Calculated results with some random noise added

Q: What does approximate HSE06 give for a single Ta atom replacing Hf directly beside one Sc atom in place of a host Hf atom in polar orthorhombic HfO2?
A: The ε(-1/-2) above the valence band maximum is 5.38 eV.

Q: What does approximate HSE06 give for a complex of a C_Al substitution and Ti replacing an Al atom in alpha-Al2O3 (R-3c) (remark: C_Al–Ti_Al(-1) has rearranged away from the named sites; C_Al–Ti_Al(-3) has rearranged away from the named sites)?
A: The -1/-3 level relative to the VBM is 6.25 eV.